Estimated by a model fitted to DFT

- Ibam V6Si5(010) on C2/c Cu6Sn5(100): ML-r²SCAN+rVV10 work of separation 2.84 J/m2
- PtGe (001) (Pnma) on CuAu (001) (P4/mmm): ML-r²SCAN+rVV10 work of separation 2.85 J/m2
- SiO2 (101) (α-cristobalite structure)/Mg (0001) interface: ML-r²SCAN+rVV10 (remark: this method failed a lab check: a work of adhesion's change between two substrates) work of separation 0.17 J/m2
- YGe3 (010) (Cmcm) on TaN (11-20) (P-62m): ML-r²SCAN+rVV10 work of separation 2.86 J/m2
- ScB12 (110) (Fm-3m) on Sc4C3 (110) (I-43d): ML-r²SCAN+rVV10 (remark: this method failed a lab check: work of separation) work of separation 3.86 J/m2
- W (110) (Pm-3n) on CuAu3 (111) (Pm-3m): ML-r²SCAN+rVV10 work of separation 3.94 J/m2
- Ca3PN (110) (Pm-3m) on ZnO2H2 (001) (P2_12_12_1): ML-r²SCAN+rVV10 work of separation 0.98 J/m2
- Fm-3m TiC(100) on Pnma TiB(101): ML-r²SCAN+rVV10 work of separation 3.6 J/m2
- TaB2 (0001) (P6/mmm) on Ti2AlN (0001) (P6_3/mmc): ML-r²SCAN+rVV10 work of separation 7.53 J/m2
- Ta5B6 (010) (Cmmm) on BiVO4 (010) (C2/c): ML-r²SCAN+rVV10 (remark: this method failed a lab check: work of separation) work of separation 1.67 J/m2
- TiSi2 (001) (C54 structure)/Au (001) interface: ML-r²SCAN+rVV10 (remark: this method has passed no lab check, and failed one on pairs that react) work of separation 2.72 J/m2
- CaZrO3 (001) (orthorhombic perovskite structure)/Bi (0001) interface: ML-r²SCAN+rVV10 (remark: this method failed a lab check: a work of adhesion's change between two substrates) work of separation 0.37 J/m2
- Pm-3m TmIn3(110) on Fd-3m C(100): ML-r²SCAN+rVV10 (remark: this method failed a lab check: work of separation) work of separation 3.58 J/m2
- P63/mmc NbSe2(0001) on Pbcn MgTe2O5(010): ML-r²SCAN+rVV10 (remark: this method failed a lab check: work of separation) work of separation 0.36 J/m2
- SrAg5 (11-21) (P6/mmm) on Al2O3 (01-12) (R-3c): ML-r²SCAN+rVV10 (remark: this method failed a lab check: work of separation) work of separation 1.02 J/m2
- Ca2SiO4 (010) (Pnma) on Fe2O3 (01-12) (R-3c): ML-r²SCAN+rVV10 work of separation 1.38 J/m2
- TiSi2 (111) (C49 structure)/Ca (001) interface: ML-r²SCAN+rVV10 (remark: this method has passed no lab check, and failed one on pairs that react) work of separation 2.01 J/m2
- Ra (110) (Im-3m) on ZrNi3 (10-11) (P6_3/mmc): ML-r²SCAN+rVV10 work of separation 2.08 J/m2
- IrO2 (110) (P4_2/mnm) on Mn2Au (001) (I4/mmm): ML-r²SCAN+rVV10 work of separation 4.43 J/m2
- Cu3Au (100) (Pm-3m) on Bi2Ir2O7 (100) (Fd-3m): ML-r²SCAN+rVV10 work of separation 1.64 J/m2
- InP (110) (F-43m) on GeSe (100) (Pnma): ML-r²SCAN+rVV10 work of separation 0.36 J/m2
- Fm-3m Au(110) on Fm-3m K2Te(110): ML-r²SCAN+rVV10 (remark: this method failed a lab check: work of separation) work of separation 1.04 J/m2
- Fm-3m Au(111) on Fd-3m ZnGa2O4(111): ML-r²SCAN+rVV10 (remark: this method failed a lab check: work of separation) work of separation 1.74 J/m2
- ZrTe3 (10-1) (P2_1/m) on LaLuO3 (100) (Pnma): ML-r²SCAN+rVV10 (remark: this method failed a lab check: work of separation) work of separation 0.92 J/m2